Surrogate-model predictions

hexagonal NbSi2(10-10) grown on cubic ZrMo2(111) by ML-estimated r2SCAN+rVV10 -> work of separation 4.77 J/m²
cubic MgCu2(100) grown on cubic ErSb(100) by ML-estimated r2SCAN+rVV10 -> work of separation 1.66 J/m²
cubic Tm2O3(110) grown on cubic C(100) by ML-estimated r2SCAN+rVV10 -> work of separation 2.12 J/m²
Cd(0001) on TiSi-ended Ti5Si3(10−11) (Mn5Si3 structure) by ML-estimated r2SCAN+rVV10 (remark: this method has passed no lab check, and failed one on pairs that react) -> work of separation 2.02 J/m²
cubic Si(100) grown on orthorhombic SrBi2Ta2O9(100) by ML-estimated r2SCAN+rVV10 -> work of separation 2.62 J/m²
I4/mmm Y2BiO2(101) on Fm-3m Al(110) by ML-estimated r2SCAN+rVV10 -> work of separation 1.26 J/m²
tetragonal CoPt(100) grown on tetragonal Ca4Bi2O(001) by ML-estimated r2SCAN+rVV10 (remark: this method failed a lab check: work of separation) -> work of separation 1.87 J/m²
hexagonal SrAg5(0001) grown on tetragonal Ta2Se(001) by ML-estimated r2SCAN+rVV10 -> work of separation 0.86 J/m²
cubic LaMg(110) grown on orthorhombic Pt2Ge3(100) by ML-estimated r2SCAN+rVV10 -> work of separation 3.03 J/m²
orthorhombic InGaN2(100) [wurtzite (11-20)] grown on orthorhombic AlGaN2(010) [wurtzite (10-10)] by ML-estimated r2SCAN+rVV10 -> work of separation 1.55 J/m²
cubic TiRe(100) grown on hexagonal NbSe2(0001) by ML-estimated r2SCAN+rVV10 -> work of separation 2.78 J/m²
tetragonal MnAl(001) grown on cubic NbN(100) by ML-estimated r2SCAN+rVV10 -> work of separation 2.89 J/m²